Estimates, from a fitted model

For each compound: ML-estimated bulk modulus B [GPa]; ML-estimated thermal conductivity κ [W/(m K)]; ML-estimated formation enthalpy [eV/atom]; ML-estimated average atomic volume [Å³]
IBiRu: 48, 1.60, -0.11, 26.7
Ho2TiO5 (Pnma): 150, 3.69, -3.74, 13.41
Eu2HfTe2S2: 51, 0.98, -1.88, 28.0
Zr2.86N3.15O0.85: 220, 6.4, -2.19, 11.58
Mg0.5Fe0.5O: 150, 8.0, -2.29, 9.91
Mg3TiPd2: 90, 27.5, -0.51, 17.30
Li2LuO4: 90, 2.21, -2.38, 10.45
MgSb2Sn: 44, 4.02, -0.21, 33.6
As2Ga2Mn: 60, 4.36, -0.40, 20.0
SbS: 27, 1.44, -0.27, 25.5
BaFe(SiO3)2 (C2/c): 90, 2.35, -2.94, 13.10
BaTi(GeO3)3: 100, 2.05, -2.46, 14.12
Mn0.976Fe0.011Ba0.003Mg0.001CO3: 110, 4.43, -1.84, 10.33
CsPdCl3: 15, 0.97, -1.38, 29.2
Ge5S6: 25, 1.97, -0.36, 22.1
Ba2In: 18, 0.72, -0.39, 44.4